Machine-learning estimates, not calculations

At the surrogate HSE level, the complex formed by an Al-on-Ga substitution and Fe at an interstitial site in InGaZnO₄ (space group #10) (ordered alloy) (remark: shallow levels aren't counted) shows an E(2+/+) - E_VBM of 1.68 eV.
At the surrogate HSE level, the complex formed by a Sb-on-Zn substitution and Co at an interstitial site in zinc-blende ZnS (remark: shallow levels aren't counted) shows an E(2+/+) - E_VBM of 1.77 eV.